Please note that all values here are machine-learned estimates of the indicated method's results, not actual calculations or measurements. Some random noise has been added.

Result for a film of TiN(001) on FeSi-type CoSi(110) with an amount of O equivalent to 0.42 ML at the interface (remark: this method has passed no lab check, and failed one on pairs that react), ML-predicted r2SCAN+rVV10 level, relaxed interfacial work of separation: 2.23 J/m2.
ML-predicted r2SCAN relaxed film-substrate work of separation for an overlayer of Sc(0001) on sinoite-type Si2N2O(110) with O at 3.0 atoms per nm² at the buried interface (remark: not checked against measurements): 2.29 J/m².
For reference, the ML-predicted r2SCAN interfacial dopant segregation energy for one B atom in an interstitial position at the interface that Si(001) forms with RhSi (remark: an idealized interface) is -3.9 eV.
The table lists the ML-predicted r2SCAN segregation energy (energy change on moving the dopant from inside the semiconductor to its most stable interface site) for a substitutional Bi atom at the plane of contact between CoSi and Si(111) (remark: an idealized interface) as -1.13 eV.
For one Ni atom in an interstitial position as a nearest neighbour of the Ta interstitial in Ge (Fd-3m) (remark: all defects neutral), the pairwise binding energy expected from ML-predicted HSE06 is about 1.3 eV.
For the Ni_i defect at the interface of BeAu on Si(111) (remark: an idealized interface), the bulk-to-interface segregation energy at the ML-predicted r2SCAN level of theory is about -1.05 eV.
